# Predictions of a model fitted to DFT for possibly hypothetical materials

With ML-r²SCAN+rVV10, we obtain for triclinic H22O2Pt17Rh2 (#1) a Poisson ratio (ν) of 0.387.